Task: estimate the ML-r2SCAN+rVV10 result for C$_{14}$H$_{11}$ClO$_2$ (space group P$\bar{1}$).
Answer: effective hole mass 8.7 mₑ

Task: estimate the ML-r2SCAN+U result for MgVF$_6$ (space group C2/m).
Answer: effective hole mass 22.4 mₑ

Q: What does ML-DFT (r2SCAN) give for Ba2PbW2O8 (space group R-3m)?
A: The effective hole mass is 1.93 mₑ.

Task: estimate the ML-r2SCAN+rVV10, averaged at 300 K result for Ba$_2$ZrGe$_2$PbO$_9$ (space group P$\bar{1}$).
Answer: avg. m$_h$* 4.0 mₑ

Task: estimate the ML-DFT (r2SCAN) result for Rb$_4$V$_2$O$_7$ (space group P$\bar{3}$m1).
Answer: effective hole mass 5.9 mₑ

Q: What does ML-DFT (r2SCAN) give for RaS3O9 (space group P21)?
A: The effective hole mass is 22.0 mₑ.

Q: What does ML-DFT (r2SCAN) give for Ca$_3$HfMnCo$_2$O$_{10}$ (space group P2$_1$)?
A: The effective hole mass is 2.34 mₑ.

Task: estimate the ML-r2SCAN+U result for Sr$_2$NiGeO$_4$ (space group P$\bar{1}$).
Answer: effective hole mass 2.52 mₑ

Task: estimate the ML-HSE06 with spin-orbit coupling where it matters, averaged at 300 K, over all directions result for MnAg$_2$Sn$_2$Cl$_8$ (space group P4/m) (carriers: holes).
Answer: average hole effective mass (HSE06) 2.10 mₑ

Q: What does ML-r2SCAN+U give for Ba$_3$Fe$_2$Si$_4$O$_{14}$ (space group C2)?
A: The effective hole mass is 8.7 mₑ.

Q: What does ML-r2SCAN+U+rVV10 give for TlCaVCl$_6$ (space group P$\bar{1}$)?
A: The effective hole mass is 5.0 mₑ.

Q: What does ML-DFT (r2SCAN) give for monoclinic ytterbium oxide hydroxide?
A: The effective hole mass is 3.6 mₑ.

Task: estimate the ML-DFT (r2SCAN) result for SnBiTe2As4S5 (space group P21/c).
Answer: effective hole mass 1.29 mₑ

Task: estimate the ML-r2SCAN+rVV10 result for C$_4$H$_{13}$F$_2$N$_5$O$_2$ (space group C2/c).
Answer: effective hole mass 10.5 mₑ

Q: What does ML-r2SCAN+U give for La2FeGeS6 (space group P-1)?
A: The effective hole mass is 6.0 mₑ.

Task: estimate the ML-r2SCAN+rVV10, averaged at 300 K result for rubidium cadmium trichloride (space group Pnma).
Answer: avg. m$_h$* 4.0 mₑ

Q: What does ML-r2SCAN+U give for BaSrNiWO$_6$ (space group P$\bar{1}$)?
A: The effective hole mass is 3.5 mₑ.

Task: estimate the ML-DFT (r2SCAN) result for Zn$_3$IO$_6$ (space group R3).
Answer: effective hole mass 3.21 mₑ

Task: estimate the ML-DFT (r2SCAN) result for SrTmInO$_4$ (space group Pmc2$_1$).
Answer: effective hole mass 2.66 mₑ

Task: estimate the ML-DFT (r2SCAN) result for CeMgN$_2$ (space group R$\bar{3}$m).
Answer: effective hole mass 1.28 mₑ

Task: estimate the ML-DFT (r2SCAN) result for Ca2ZrP2N6 (space group Immm).
Answer: effective hole mass 0.84 mₑ

Task: estimate the ML-r2SCAN+rVV10 result for AuSCl (space group P2$_1$/c).
Answer: effective hole mass 1.92 mₑ

Task: estimate the ML-DFT (r2SCAN) result for Y$_6$Hf$_8$As$_2$S$_7$O$_{27}$ (space group Cmmm).
Answer: effective hole mass 1.28 mₑ

Task: estimate the ML-r2SCAN+U result for KFe3(HPO4)2(PO4)2 (space group C2/c).
Answer: effective hole mass 5.2 mₑ